ML-DFT-r2SCAN predicts that the (1 1 4) intermetallic NiRuZnAl surface (Pmmm) has a surface energy of 2.13 J m-2. ML-DFT-r2SCAN predicts that HfY2O4Te (P4/mmm) has a modulus of rigidity of 56 GPa. ML-DFT-r2SCAN gives intermetallic Sc4Os2MnGa (R-3m) a formation energy from the elements of -0.46 eV/atom. ML-r²SCAN+rVV10 gives the (1 2 1) surface plane of VO(AsO4) (vanadyl arsenate) (Pnma) an IP of 8.08 eV. ML-r²SCAN+rVV10 predicts that Li2Te (111) deposited on RbI (100) (remark: this method failed a lab check) has an ideal work of separation of 0.31 J m-2. ML-r²SCAN+rVV10 predicts that PtSe2 monolayer/Ag (100) has a work of separation without relaxation of 0.91 J m-2. ML-HSE06+SOC predicts that the interface of In0.9375Al0.0625As0.875Sb0.125 with AlAsSb (Sb fraction 0.875) on GaSb(001) (remark: this method failed a lab check) has a conduction band discontinuity ΔE_c (positive if higher in AlAs0.125Sb0.875) of 1.28 eV. ML-r²SCAN with HSE06 band edges gives Cl_F in SrMgF4 (strontium magnesium fluoride) (Cmc21) (under the most favorable growth conditions for the defect) (remark: further charges may be stable) an energy of defect formation with the Fermi level at the gap centre of 0.93 eV.